Estimates for ideal, clean interfaces

With estimated r2SCAN+rVV10, we obtain for Zr(0001)/HfO₂(100) (polar orthorhombic hafnia type) (remark: this method failed a lab check: a work of adhesion's change between two substrates) a reversible work per unit area to separate the interface into two free surfaces of 2.49 J m⁻².
With estimated r2SCAN+rVV10, we obtain for Ti₅Si₄(001) on a Nb₄AlC₃(0001) substrate a work per unit area to separate the interface into two free surfaces of 3.86 J m⁻².